cadmium germanium phosphide(110) surface (Pna21) by ML-DFT-r2SCAN => ionization potential 5.31 eV
Eu(SbF4)2 (P21/c) by ML-DFT-HSE06 => predicted band gap Eg 1.92 eV
Ca24InGa3Rh8 (C2/m) by ML-DFT-r2SCAN => ΔHf -0.35 eV/atom
amorphous Hf40Fe51P9 by ML-DFT-r2SCAN (remark: a learned potential made the glass) => per-atom formation energy -0.20 eV/atom
La3Ga4Sn2 (C2/m) by ML-DFT-r2SCAN => predicted band gap Eg 0.00 eV
BiAuSnTe3 (P21/m), In on Bi's site by ML-r²SCAN+rVV10 with HSE06 band edges (remark: further charges may be stable) => trap level Et − Ev (0/−) 0.22 eV
R-3m Pt3Te4(0001) on I4/mmm TiAl3(112) by ML-r²SCAN+rVV10 (remark: this method failed a lab check) => ideal work of separation 1.35 J/m2
Ga(010) on B-terminated W2B(001) by ML-r²SCAN+rVV10 (remark: this method failed a lab check) => ideal work of separation 2.55 J/m2
Sr2PF (Pmmn) by ML-DFT-r2SCAN (remark: without LO-TO splitting) => highest phonon wavenumber at q = 0 (without LO–TO splitting) 298 cm⁻¹
Zr–Sb amorphous alloy (96 at.% Zr and 4 at.% Sb) by ML-r²SCAN+rVV10 (remark: a learned potential made the glass) => density ρ 6.56 g cm⁻³
KTaxSb1−xO3 (x = 0.5)/SrxPb1−xHfO3 (x = 0.5) heterostructure, strained to CaZr0.25Hf0.75O3 (001) by an ML model of a dielectric-dependent hybrid with spin–orbit coupling (remark: this method failed a lab check) => valence band lineup (KTa0.5Sb0.5O3 measured from Sr0.5Pb0.5HfO3) -1.33 eV
In0.3125Ga0.6875As/Hg0.3125Mg0.6875S on GaAs(001) by ML-HSE06 with spin–orbit coupling (remark: this method failed a lab check) => conduction band lineup (Hg0.3125Mg0.6875S measured from In0.3125Ga0.6875As) 0.00 eV
ScFe4Cu8 (I4/mmm) by ML-DFT-r2SCAN => predicted band gap Eg 0.00 eV
MnThTeO6 (P-31c), (0001) surface by ML-DFT-r2SCAN => surface energy γ 0.89 J/m2
AgFe(SeO4)2(110) surface (C2/m), from the bulk band edges by ML-r²SCAN+U => ionization potential 8.49 eV
Co2Ge6RhAu3 (R-3m) by ML-DFT-r2SCAN => ωp 4.09 eV
Cs2SeI6 (Fm-3m) by ML-r²SCAN+rVV10 => ΔHf -0.85 eV/atom
KCaMgReO6 (P21), neutral O-site vacancy (V_O), O-rich by ML-DFT-r2SCAN => formation energy 4.38 eV
tetragonal NbGa3(001)/tetragonal BaZrN2(001) interface by ML-r²SCAN+rVV10 (remark: this method failed a lab check) => ideal work of separation 1.20 J/m2
Sr2SmMgN3 (P21), (001) surface by an ML model of the study of adsorption in HSE06 (starting from r²SCAN's structures) => HSE06 adsorption energy of O 0.06 eV
Cs3Ca2NpS6 (Pmn21), interstitial H (H_i) by an ML model of the study of a defect (r²SCAN+rVV10, against HSE06's band edges) (remark: further charges may be stable) => energy of formation of the defect with the Fermi energy at the gap centre, in the growth limit that favours it 0.84 eV
W(110) on BaSO4(100) by ML-r²SCAN+rVV10 (remark: this method failed a lab check) => ideal work of separation 0.73 J/m2
orthorhombic BiNbO4(010) covered by cubic SrZrO3(100) by ML-r²SCAN+rVV10 with HSE06 band edges => valence band lineup (SrZrO3 measured from BiNbO4) 0.44 eV
Ca2AlCoO6 (C2/m) by ML-DFT-r2SCAN => ωp 1.79 eV
LaPaGe3(21-30) surface (P63/mmc) by ML-DFT-r2SCAN => WF 3.80 eV
AcH2I(10-11) surface (P-3m1) by ML-DFT-r2SCAN => ionization potential 5.48 eV
In5O4(TeO3)2Cl3 (C2/m) by ML-DFT-r2SCAN => mh 4.6 m₀
Sr2PdCu3Ge4 (P-4m2) by ML-DFT-r2SCAN => shear elastic modulus 36.0 GPa
Lu6Be3SeO11 (R3) by ML-DFT-r2SCAN => CBM effective mass 0.53 m₀
Cu6AuO8 (P2/m) by ML-DFT-r2SCAN => ΔHf -0.58 eV/atom
Zr4TaRu5 (Cm) by ML-DFT-r2SCAN => shear elastic modulus 84 GPa
TaGe3(111) surface (Pm-3m) by ML-DFT-r2SCAN => energy of adsorption of H2O (r²SCAN meta-GGA) -0.59 eV